Surrogate-model predictions

compound, case, functional, binding energy (positive if they attract) (Fermi level at the conduction band's bottom) [eV]
wurtzite aluminium nitride, defect pair of a Zr substitutional on Al and Ni in an interstitial position, estimated HSE06, 0.91